# Values estimated by a neural network (not first-principles results)

ML-r2SCAN run on Ti₆CoSe₂ [P-62m] finished: plasma energy = 2.92 eV